{"formula": "C2H8Br3SrP", "sg": "P21/c", "xc": "ML-r2SCAN+rVV10", "stiffness matrix element C66 [GPa]": 6.9}
{"formula": "Cu2 La1 Sr1", "sg": "No. 11", "xc": "ML-DFT-r2SCAN", "stiffness matrix element C66 [GPa]": 15.0}
{"formula": "Au1 Sr3", "sg": "No. 123", "xc": "ML-DFT-r2SCAN", "stiffness matrix element C66 [GPa]": 11.9}
{"formula": "Au1 Ca1 Se1 Ti1", "sg": "No. 99", "xc": "ML-DFT-r2SCAN", "stiffness matrix element C66 [GPa]": 41.6}
{"formula": "Cr7 Mn2 Ni2 Ti1 Zn1", "sg": "No. 123", "xc": "ML-DFT-r2SCAN", "stiffness matrix element C66 [GPa]": 79.6}
{"formula": "Ca1 N2 O8 Te1", "sg": "No. 12", "xc": "ML-DFT-r2SCAN", "stiffness matrix element C66 [GPa]": 15.7}
{"formula": "Ge3 Mo1 O6", "sg": "No. 20", "xc": "ML-r2SCAN+U", "stiffness matrix element C66 [GPa]": 22.8}
{"formula": "Gd1 Rh1", "sg": "No. 4", "xc": "ML-DFT-r2SCAN", "stiffness matrix element C66 [GPa]": 32.7}
{"formula": "RbLi2Ga2(BO3)3", "sg": "P2/c", "xc": "ML-DFT-r2SCAN", "stiffness matrix element C66 [GPa]": 27.4}
{"formula": "As1 K1 Mg1 O4", "sg": "No. 2", "xc": "ML-DFT-r2SCAN", "stiffness matrix element C66 [GPa]": 23.1}
{"formula": "Nb1 Ti2", "sg": "No. 11", "xc": "ML-DFT-r2SCAN", "stiffness matrix element C66 [GPa]": 35.3}
{"formula": "Sc2Te2Se", "sg": "C2/c", "xc": "ML-r2SCAN+rVV10", "stiffness matrix element C66 [GPa]": 29.0}
{"formula": "Mn3Pd12Ga", "sg": "P4/mmm", "xc": "ML-DFT-r2SCAN", "stiffness matrix element C66 [GPa]": 80.2}
{"formula": "Zn4NiS5", "sg": "P1", "xc": "ML-DFT-r2SCAN", "stiffness matrix element C66 [GPa]": 34.4}
{"formula": "Zn2FeCuRh4", "sg": "I4/mmm", "xc": "ML-DFT-r2SCAN", "stiffness matrix element C66 [GPa]": 54.0}
{"formula": "Au2 Ge1 Hf4 La1", "sg": "No. 10", "xc": "ML-r2SCAN+rVV10", "stiffness matrix element C66 [GPa]": 49.2}